Machine-learning estimates, not calculations

When ScAlO$_3$ (100) [Pnma] grown on Gd$_2$Ti$_2$O$_7$ (110) [Fd$\bar{3}$m] is calculated with ML-r2SCAN+rVV10, the work per unit area to separate the interface into two free surfaces is 1.3 J m-2.

When NbPd$_3$ (112) [I4/mmm] grown on ZrW$_2$ (111) [Fd$\bar{3}$m] is calculated with ML-r2SCAN+rVV10, the work per unit area to separate the interface into two free surfaces is 4.7 J m-2.

When RuB$_2$ (110) [Pmmn] grown on HfSi (110) [Pnma] is calculated with ML-r2SCAN+rVV10, the work per unit area to separate the interface into two free surfaces is 3.4 J m-2.

We ran ML-r2SCAN+rVV10 on Ta(110) on N-ended TaN(11−21) (ε-TaN structure) (remark: this method has passed no lab check, and failed one on pairs that react) and found that its reversible work per unit area to separate the interface into two free surfaces is 4.6 J m-2.

We ran ML-r2SCAN+rVV10 on NbPd$_3$ (112) [I4/mmm] grown on Rh (100) [Fm$\bar{3}$m] and found that its work per unit area to separate the interface into two free surfaces is 4.6 J m-2.

We ran ML-r2SCAN+rVV10 on Zr$_2$Se (100) [Pnnm] grown on YAlO$_3$ (100) [Pnma] (remark: this method failed a lab check: work of separation) and found that its work per unit area to separate the interface into two free surfaces is 1.3 J m-2.

We ran ML-r2SCAN+rVV10 on Immm Na2PtO2(011) on Pnma CuSbS2(001) and found that its work per unit area to separate the interface into two free surfaces is 0.6 J m-2.

When Ti$_2$O$_3$ (11$\bar{2}$0) [R$\bar{3}$c] grown on Nb (110) [Im$\bar{3}$m] is calculated with ML-r2SCAN+rVV10, the work per unit area to separate the interface into two free surfaces is 2.9 J m-2.

We ran ML-r2SCAN+rVV10 on HfN (100) [Fm$\bar{3}$m] grown on CoSi (100) [P2$_1$3] and found that its work per unit area to separate the interface into two free surfaces is 3.2 J m-2.

When ZnGeN$_2$ (010) [Pna2$_1$] grown on MoO$_3$ (100) [Pnma] is calculated with ML-r2SCAN+rVV10, the work per unit area to separate the interface into two free surfaces is 0.8 J m-2.

We ran ML-r2SCAN+rVV10 on Hf$_5$Si$_3$ (10$\bar{1}$0) [P6$_3$/mcm] grown on ThN (111) [Fm$\bar{3}$m] and found that its work per unit area to separate the interface into two free surfaces is 2.9 J m-2.

When the ruthenium diboride-type OsB$_2$ (110)/NiAl (110) interface is calculated with ML-r2SCAN+rVV10 (remark: this method has passed no lab check, and failed one on pairs that react), the reversible work per unit area to separate the interface into two free surfaces is 3.5 J m-2.

We ran ML-r2SCAN+rVV10 on AlInP$_2$ (112) [P$\bar{4}$m2] [zincblende (110)] grown on YSF (10$\bar{1}$0) [P6$_3$/mmc] and found that its work per unit area to separate the interface into two free surfaces is 0.8 J m-2.

We ran ML-r2SCAN+rVV10 on the ZrO$_2$ (210) (polar orthorhombic hafnia type)/CoAl (110) interface (remark: this method failed a lab check: a work of adhesion's change between two substrates) and found that its reversible work per unit area to separate the interface into two free surfaces is 1.3 J m-2.

We ran ML-r2SCAN+rVV10 on P4/mmm NbRu(111) on C2/m As2Te3(001) (remark: this method failed a lab check: work of separation) and found that its work per unit area to separate the interface into two free surfaces is 3 J m-2.

We ran ML-r2SCAN+rVV10 on TiGe$_2$ (010) [Fddd] grown on Ag (100) [Fm$\bar{3}$m] and found that its work per unit area to separate the interface into two free surfaces is 1.8 J m-2.

When VFeSb (110) [F$\bar{4}$3m] grown on KYS$_2$ (10$\bar{1}$4) [R$\bar{3}$m] is calculated with ML-r2SCAN+rVV10, the work per unit area to separate the interface into two free surfaces is 0.9 J m-2.

We ran ML-r2SCAN+rVV10 on NdSe (100) [Fm$\bar{3}$m] grown on MgMoN$_2$ (0001) [P6$_3$/mmc] (remark: this method failed a lab check: work of separation) and found that its work per unit area to separate the interface into two free surfaces is 1.5 J m-2.

When TaC (100) [Fm$\bar{3}$m] grown on Nb$_2$AlC (0001) [P6$_3$/mmc] is calculated with ML-r2SCAN+rVV10, the work per unit area to separate the interface into two free surfaces is 4 J m-2.

When P63/mmc C(0001) on F-43m CdSe(111)A is calculated with ML-r2SCAN+rVV10 (remark: this method failed a lab check: work of separation), the work per unit area to separate the interface into two free surfaces is 0.2 J m-2.

When CuS (0001) [P6$_3$/mmc] grown on Pd$_2$B (110) [Pnnm] is calculated with ML-r2SCAN+rVV10, the work per unit area to separate the interface into two free surfaces is 1.6 J m-2.

We ran ML-r2SCAN+rVV10 on the TiSi$_2$ (010) (C49 type)/Pt (001) interface (remark: this method has passed no lab check, and failed one on pairs that react) and found that its reversible work per unit area to separate the interface into two free surfaces is 5.1 J m-2.

We ran ML-r2SCAN+rVV10 on P63/mmc Mg(0001) on P63/mmc CuScO2(10-10) (remark: this method failed a lab check: work of separation) and found that its work per unit area to separate the interface into two free surfaces is 1 J m-2.

When KMgF$_3$ (100) [Pm$\bar{3}$m] grown on Mg$_3$Sb$_2$ (0001) [P$\bar{3}$m1] is calculated with ML-r2SCAN+rVV10, the work per unit area to separate the interface into two free surfaces is 0.7 J m-2.